| Crystal | Method | Remark | Result |
|---|---|---|---|
| 38.1Ta2O5-50.7SiO2-11.2Sc2O3 glass (mol%) | ML-DFT (r2SCAN) | a learned potential made the glass | ΔE_form -3.03 eV/atom |
| rhombohedral cesium oxide (0001) grown on cubic trinickel silicide (111) | ML-r2SCAN+rVV10 | this method failed a lab check | W_sep 0.68 J m-2 |